Machine-learning estimates, not calculations

We ran ML-predicted r²SCAN+rVV10 on Cr(110) deposited on BaWO4(101) (remark: this method failed a lab check: a work of adhesion's change between two substrates) and found that its interface separation energy is 0.7 J/m^2.
We ran ML-predicted r²SCAN+rVV10 on ThTe(110) deposited on PbSe(110) (remark: this method failed a lab check: work of separation) and found that its work of separation per unit area is 1.16 J/m^2.